Task: estimate the ML-r2SCAN+rVV10 result for NaCa2AlTe4 [No. 7].
Answer: enthalpy of formation -1.28 eV/atom